# Surrogate-model predictions

* Zr$_{5}$Au$_{3}$ in P4/mmm, neutral Au vacancy (V$_{Au}$), in the gold-rich limit: ML-r2SCAN meta-GGA defect formation enthalpy ΔH$_{f}$ 1.88 eV
* LaTiZn10Ir3 in Fm-3m, neutral Zn vacancy, Zn-rich: ML-r2SCAN meta-GGA defect formation enthalpy ΔH$_{f}$ 0.84 eV
* ordered BaZn$_{3}$Ga$_{0.5}$Al$_{0.5}$ in C2/m, neutral Zn vacancy (V$_{Zn}$), in the zinc-rich limit: ML-r2SCAN meta-GGA defect formation enthalpy ΔH$_{f}$ 0.60 eV
* Li$_{28}$Ti$_{17}$N$_{32}$ in Cm, neutral N vacancy (V$_{N}$), in the nitrogen-rich limit: ML-r2SCAN meta-GGA defect formation enthalpy ΔH$_{f}$ 2.84 eV
* TaMoN in P4/nmm, neutral Ta vacancy (V$_{Ta}$), in the tantalum-rich limit: ML-r2SCAN meta-GGA defect formation enthalpy ΔH$_{f}$ 2.37 eV
* PdPt$_{2}$Se$_{4}$ in P2/m, neutral Se vacancy (V$_{Se}$), in the selenium-rich limit: ML-r2SCAN+rVV10 defect formation enthalpy ΔH$_{f}$ 2.56 eV
* Ca4Nb2S9 in P21/c, neutral Nb vacancy, Nb-rich: ML-r2SCAN meta-GGA defect formation enthalpy ΔH$_{f}$ 5.66 eV
* SrCa$_{4}$Cu$_{2}$N$_{4}$ in P4/ncc, neutral N vacancy (V$_{N}$), in the nitrogen-rich limit: ML-r2SCAN meta-GGA defect formation enthalpy ΔH$_{f}$ 1.99 eV
* Nb$_{5}$C$_{6}$ in I4$_{1}$/acd, neutral Nb vacancy (V$_{Nb}$), in the niobium-rich limit: ML-r2SCAN meta-GGA defect formation enthalpy ΔH$_{f}$ 5.30 eV
* MgFe$_{2}$(PO$_{4}$)$_{2}$ in P1, neutral Mg vacancy (V$_{Mg}$), in the magnesium-rich limit: ML-r2SCAN+U defect formation enthalpy ΔH$_{f}$ 5.35 eV
* ScCrBC in P63mc, neutral C vacancy, C-rich: ML-r2SCAN meta-GGA defect formation enthalpy ΔH$_{f}$ 1.80 eV
* Na$_{2}$Ru$_{2}$O$_{7}$ in R3m, neutral O vacancy (V$_{O}$), in the oxygen-rich limit: ML-r2SCAN meta-GGA defect formation enthalpy ΔH$_{f}$ 0.17 eV
* Nb3ZnN in Cmcm, neutral N vacancy, N-rich: ML-r2SCAN meta-GGA defect formation enthalpy ΔH$_{f}$ 3.68 eV
* PrEuTiO4 in Pc, neutral Pr vacancy, Pr-rich: ML-r2SCAN+U defect formation enthalpy ΔH$_{f}$ 3.44 eV
* Lu$_{2}$Ni$_{2}$In in P4/mbm, neutral Lu vacancy (V$_{Lu}$), in the lutetium-rich limit: ML-r2SCAN meta-GGA defect formation enthalpy ΔH$_{f}$ 3.31 eV
* Ca$_{2}$Hf$_{2}$ON$_{3}$ in R-3m, neutral O vacancy (V$_{O}$), in the oxygen-rich limit: ML-r2SCAN meta-GGA defect formation enthalpy ΔH$_{f}$ 6.50 eV